Neural-network predictions for possibly hypothetical materials

orthorhombic BaSrSi (Pnma, No. 62) / ML-r2SCAN / εs 33.2
monoclinic Cs2OHBr (P21/m, No. 11) / ML-r2SCAN and r2SCAN+rVV10 / εs 6.41
trigonal Cu14Ti3Cs6O15 (P31m, No. 157) / ML-r2SCAN / εs 7.3
monoclinic TlBiCaS4 (C2/m, No. 12) / ML-r2SCAN and r2SCAN+rVV10 / εs 33.9
monoclinic Sm2SeBr4 (C2/c, No. 15) / ML-r2SCAN / εs 12.0
orthorhombic Mg2SiO4 (Imma, No. 74) / ML-r2SCAN and r2SCAN+rVV10 / εs 7.8
K2ScSi4O10F (P-1) / ML-r2SCAN / εs 6.6
CaLa2O4 (Pnma) / ML-r2SCAN / εs 30.6
Ga7PtS10 (Pmn21) / ML-HSEsol / εs 9.2
rhombohedral ZrLi2TeO6 (R3, No. 146) / ML-r2SCAN / εs 18.5
triclinic WLuO4 (P-1, No. 2) / ML-r2SCAN+U and HSE06 / εs 17.3
cubic IrNbSi (F-43m, No. 216) / ML-r2SCAN / εs 27.1
Li17MnN6 (Immm) / ML-HSE06 / εs 12.6
monoclinic Zr2CeK6O9 (C2/m, No. 12) / ML-HSE06 / εs 14.8
SrCdGeSe2O7 (C2/c) / ML-r2SCAN / εs 9.6
monoclinic BaBePO4F (P21/c, No. 14) / ML-r2SCAN / εs 8.4
monoclinic SrMg5O6 (C2/m, No. 12) / ML-r2SCAN, with HSE06's ε∞ / εs 19.2
SrCa2(PO4)2 (R-3) / ML-HSE06 / εs 16.5
orthorhombic Zn2TeO4 (Cmmm, No. 65) / ML-r2SCAN / εs 28.9
CaCd2Se3 (Imm2) / ML-r2SCAN and r2SCAN+rVV10 / εs 8.3
triclinic Cu6Mg2K4Te2O15 (P-1, No. 2) / ML-r2SCAN+U and HSE06 / εs 9.0
Sr6TeSe2S3 (C2/m) / ML-r2SCAN and r2SCAN+rVV10 / εs 10.7
monoclinic W2K2O7 (P21/c, No. 14) / ML-r2SCANh / εs 16.1
monoclinic IrMg3O6 (C2/m, No. 12) / ML-PBEsol+U / εs 19.3
trigonal Bi2O2Se (P-3m1, No. 164) / ML-r2SCAN / εs 110
triclinic FeTi4As6O24 (P-1, No. 2) / ML-r2SCAN+U and HSE06 / εs 12.9
La2MgTeO3 (Immm) / ML-r2SCAN / εs 25.4
monoclinic CrAl7Be4O16 (Pm, No. 6) / ML-r2SCAN+U and HSE06 / εs 8.7
monoclinic Ta4Cu2O11 (C2, No. 5) / ML-r2SCAN+U and HSE06 / εs 55.9
HfZrBrN2Cl (Pbca) / ML-r2SCAN and r2SCAN+rVV10 / εs 14.1
cubic Pb2Na2O3 (I213, No. 199) / ML-r2SCAN / εs 11.1
Sr11La3Cu3Se9S6 (Ima2) / ML-r2SCAN and r2SCAN+rVV10 / εs 13.3